# Values estimated by a neural network for known or invented materials

At the ML-r2SCAN meta-GGA level, BeB12H10(1 1 1) [C2/c] (from the bulk band edges) shows an ionization potential (IP) of 7.42 eV.